Estimates for ideal, clean interfaces

I4/mcm Cr5B3(001) on Pm-3m SrTiO3(100); ML-r²SCAN+rVV10 (remark: this method failed a lab check: work of separation); work of separation 4.04 J/m²
monoclinic Ni3Sn4(001)/cubic CuI(100); ML-r²SCAN+rVV10 (remark: this method failed a lab check: work of separation); work of separation 0.77 J/m²